Machine-learning estimates for known or invented materials (not first-principles results)

We ran ML-DFT-HSE06 on the (010) surface of Tm2MgZnTe5 (Cmc21) (from the bulk band edges) (remark: 4f levels left out) and found that its ionization potential is 5.7 eV. When monoclinic VAs2O4 (10-1) (C2/c) (from the bulk band edges) is calculated with ML-DFT-HSE06, the ionization potential is 5.0 eV. When the (111) surface of Ba2HoNbO6 (Fm-3m) (from the bulk band edges) is calculated with ML-DFT-HSE06 (remark: 4f levels left out), the ionization potential is 3.7 eV. We ran ML-DFT-HSE06 on tetragonal Bi3SbSe3S3 (001) (I-42m) (from the bulk band edges) and found that its ionization potential is 5.7 eV.